All results below come from a machine-learned surrogate that estimates what the named method would give; none is a calculation or measurement. Some random noise has been added.

For the neutral-interstitial binding energy for diamond-cubic Ge (Fd-3m) containing an extra Au atom between lattice sites attached to a single Si2V defect, the ML-HSE06 value is 5.1 eV.
The ML-HSE06 functional places the pairing energy (isolated neutral defects minus neutral pair, positive if bound) for the nearest-neighbour configuration of Au at a site normally held by Te and vanadium at a site normally held by Te in monolayer MoTe2 at 1.0 eV.
When the SnIn2V complex in Si is treated with ML-HSE06, the full dissociation energy (cost of separating the cluster into a vacancy and individual dopants, all neutral) is 4.2 eV.
Q: What is the ML-HSE06 interstitial trapping energy for a monovacancy with four Ga substituted in its first shell in diamond-cubic Ge (Fd-3m) with an extra Ti atom between lattice sites attached (remark: all defects neutral)? A: about 2.3 eV.
In ML-HSE06, the E_b for neutral pair from neutral constituents (positive if bound) associated with the N_i–Zn_Si complex in diamond cubic Si is 1.7 eV.
ML-HSE06 puts the binding energy for neutral pair from neutral constituents (energy released on pairing) for the carbon-ruthenium pair (C<sub>As</sub>–Ru<sub>In</sub>) in CuAu-type InGaAs<sub>2</sub> (an ordered alloy) at -0.2 eV.
[ML-r2SCAN] The interfacial segregation energy for interstitial Au at the interface that Si (111) forms with Bi (remark: an idealized interface) is -2.74 eV.
Entry for Cd on Ge's site next to Co on Ge's site in diamond-cubic Ge (Fd-3m): ML-HSE06 pair binding energy for neutral defects (positive if bound) = 0.5 eV.
For the relaxed work of separation (cost per unit area of detaching the film, with the impurity on the more favourable face) for an overlayer of Ag (001) on Ta-terminated Ta2B (001) with 1.0e15 Cl atoms per square centimetre at the buried interface (remark: not checked against measurements), the ML-r2SCAN value is about 0.2 J m⁻².
We report the ML-HSE06 binding energy (neutral pair from neutral constituents, energy released on pairing) for Te on F's site next to interstitial Au in CaF2 (Fm-3m) as 1.2 eV.
Based on ML-HSE06, the interstitial binding energy (relative to the existing neutral cluster and a distant neutral interstitial, positive if bound) for interstitial O bound to the N3V complex in diamond cubic elemental silicon (No. 227) is estimated at about 1.18 eV.
The table lists the ML-r2SCAN interfacial work of separation (both surfaces relaxed, impurity retained by the one that binds it more strongly) for the Sn (100)/V-terminated V2AlC (0001) stack with an amount of H equivalent to 1.33 ML between the layers (remark: not checked against measurements) as 0.3 J m⁻².
With exchange and correlation described by ML-HSE06, the pair binding energy (neutral defects, energy released on pairing) for the complex formed by a copper-on-zinc substitution and zirconium in an interstitial position in ZnO is 3.3 eV.
The ML-HSE06 data give the binding energy for neutral pair from neutral constituents (isolated defects minus complex) for As on O's site next to C on O's site in rutile GeO2 (P42/mnm) as 2.2 eV.
In this work, the binding energy (positive if they attract) (between neutral defects) for a pair made of an interstitial Ru atom and a P-for-O substitution (Ru_i–P_O) in tetragonal tin monoxide at the ML-HSE06 level is 0.9 eV.
